Estimated by a model fitted to DFT

P on Si's site next to interstitial Si in diamond cubic Si (Fd-3m) was studied in ML-HSE (remark: shallow levels aren't counted), where its ε(0/-) − E$_{v}$ equals 0.83 eV.
Nb on B's site next to interstitial B in h-BN (P63/mmc) was studied in ML-estimated HSE, where its binding energy E$_{b}$ (Nb$_{B}^{0}$ + B$_{i}^{-}$ ⇌ (Nb$_{B}$–B$_{i}$)$^{-}$, energy released on pairing) equals 3.59 eV.
Within surrogate HSE, a nearest-neighbor Y$_{Si}$–Mg$_{Si}$ pair in alpha-quartz SiO$_{2}$ (remark: shallow levels aren't counted) is found to have an ε(-/2-) − E$_{v}$ of 4.31 eV.
Within ML-estimated HSE, Cl on Si's site next to interstitial N in 4H-SiC (P63mc) (remark: shallow levels aren't counted) is found to have an ε(2+/+) − E$_{v}$ of 1.12 eV.
A nearest-neighbor Va$_{Hf}$–La$_{Zr}$ pair in HfZrO$_{4}$ (Pc) (modeled as an ordered alloy) was studied in ML-HSE, where its binding energy E$_{b}$ (La$_{Zr}^{0}$ + Va$_{Hf}^{0}$ ⇌ (La$_{Zr}$–Va$_{Hf}$)$^{0}$, energy released on pairing) equals 1.36 eV.
A nearest-neighbor Te$_{O}$–La$_{Al}$ pair in α-Al$_{2}$O$_{3}$ (R$\bar{3}$c) was studied in estimated HSE, where its binding energy E$_{b}$ (Fermi level in the middle of the gap, energy released on pairing) equals 0.57 eV.
A nearest-neighbor Va$_{O}$–Ca$_{Ga}$ pair in monoclinic Ga$_{2}$O$_{3}$ was studied in ML-predicted HSE (remark: shallow levels aren't counted), where its ε(+/-) − E$_{v}$ equals 3.27 eV.
Interstitial Co next to interstitial F in monoclinic HfO2 (P21/c) was studied in surrogate HSE (remark: shallow levels aren't counted), where its ε(-/2-) − E$_{v}$ equals 5.23 eV.